A fitted model's guesses for known or invented materials.

ML-r²SCAN gives paired Ca-on-Be and Be-on-Ca antisites in orthorhombic BeCaO4Si (No. 62) (charge: 0) an energy to exchange two nearby atoms of 2.89 eV.

an ML model of the study of a defect (r2SCAN+rVV10, against HSE06's band edges) predicts that an interstitial lithium atom in monoclinic C2Cl10KLa5 (No. 14) (remark: further charges may be stable) has a defect's formation energy in mid-gap, under the growth that favours it of 0.09 eV.

ML-HSE06 gives orthorhombic CsSe4SrV (No. 19) an estimated band gap of 1.97 eV.

ML-r²SCAN gives trigonal AtSbTe (No. 156) a mean lattice thermal conductivity with one isotope of each element at 300 K by the Boltzmann equation in r2SCAN of 1.55 W/(m K).

ML-r²SCAN predicts that the (100) facet of orthorhombic Bi3Ni14Si3 (No. 38) has a work function of 4.19 eV.

ML-r2SCAN+rVV10 gives a-Sc0.51Si0.49O1.745 (remark: a learned potential made the glass) a density of 3.04 g/cm³.

ML-HSE06+SOC predicts that Ge/Al0.75Ga0.25As on GaAs(001) (remark: this method failed a lab check) has an electron barrier from the first layer into the second of 0.13 eV.

ML-HSE06+SOC gives the In0.9375Ga0.0625As0.25P0.75/In0.375Al0.375Ga0.25As heterojunction, strained to InP (001) (remark: this method failed a lab check) an electron barrier from the first layer into the second of 0.21 eV.

ML-r²SCAN predicts that a-Sr0.38B0.25Si0.24Nb0.13O1.56 (remark: a learned potential made the glass) has a static dielectric constant of 9.4.

ML-r²SCAN gives a crystalline Hf3V/a-HfSiO4 gate stack, with 2 interfacial O atoms per nm² (remark: a learned potential made the glass) a unrelaxed work of separation of 2.89 J/m².

ML-r2SCAN with HSE06 band edges predicts that a vacancy on the nitrogen sublattice in rhombohedral MgN30Pm30S (No. 148) (at the defect's most favorable μ limit) (remark: further charges may be stable) has a formation energy with Fermi level in mid gap of -1.35 eV.

ML-r2SCAN with HSE06 band edges gives YZn on SiGe(110) (remark: this method failed a lab check) an electron barrier of 0.56 eV.

ML-r²SCAN predicts that tetragonal Ag4La2Ni3Se (No. 115) has a plasma frequency of 2.87 eV.

ML-r²SCAN gives TiPtZnAl (C2/m) a plasma frequency of 3.20 eV.

ML-r2SCAN+rVV10 gives β-NaFeO2-structured LiGaO2 (100) with a Sr (111) overlayer (remark: this method failed a lab check) a work of separation of 2.13 J/m².

ML-r2SCAN+rVV10 predicts that orthorhombic Ca3Se4Zn (No. 31) has a bulk modulus of 41.4 GPa.

ML-r2SCAN+rVV10 predicts that the orthorhombic CaTiO3 (010)/orthorhombic Ca3Ti2O7 (100) interface (remark: this method failed a lab check) has a work of separation of 3.26 J/m².

ML-r2SCAN+U predicts that monoclinic BaCr3O12Ru3Ti (No. 13) has a mean electron mass of 8.0 electron masses.

ML-r²SCAN predicts that Na in Al at 850 K has a free energy of segregation to grain boundaries of -0.76 eV.

ML-r²SCAN predicts that the (301) facet of orthorhombic CuSiTe (No. 62) has a work function of 4.78 eV.

ML-HSE06 predicts that BaAlH5 (P2221) has an estimated band gap of 3.64 eV.

ML-HSE06 predicts that orthorhombic Cl2Mg2O2 (No. 64) has an estimated band gap of 5.26 eV.

ML-r2SCAN+rVV10 gives the hexagonal Ti (0001)/tetragonal Bi2O2Te (112) interface (remark: this method failed a lab check) a work of separation of 3.74 J/m².

ML-HSE06 predicts that orthorhombic Ba6CrMg2Mo2O18Ta (No. 71) has an estimated band gap of 2.55 eV.